In0.6875Al0.3125As0.75Sb0.25/In0.25Al0.6875Ga0.0625As on InP(001) / ML-HSE06 + spin-orbit coupling (remark: this method failed a lab check) / ΔEc (In0.25Al0.6875Ga0.0625As relative to In0.6875Al0.3125As0.75Sb0.25): 0.46 eV
SiGe (Ge fraction 0.4375)–In0.3125Al0.3125Ga0.375P0.875Sb0.125 heterointerface (substrate: Si(001)) / ML-HSE06 + spin-orbit coupling (remark: this method failed a lab check) / ΔEv (Si0.5625Ge0.4375 relative to In0.3125Al0.3125Ga0.375P0.875Sb0.125): 0.17 eV
V2Ga5/gallium phosphide (001) metal-semiconductor junction / ML-r²SCAN / interfacial energy: 1.06 J m-2
BaRbTeF [No. 129] / ML-r2SCAN+rVV10 / bulk modulus B: 28.3 GPa
Ni2HfMo [No. 225] / ML-r²SCAN / Drude plasma energy ħΩ_p: 4.77 eV
La2Pd5Sn2(103) surface [No. 123] / ML-r²SCAN / WF: 3.70 eV
AgScSnSe3 [No. 63] / ML-r²SCAN (remark: without LO-TO splitting) / highest Γ-point phonon frequency: 238 cm-1
Td-MoTe2/1L-MoSSe (S side down) / ML-r2SCAN+rVV10 with HSE06 band edges (remark: this method failed a lab check) / Ec − EF at the interface: 0.42 eV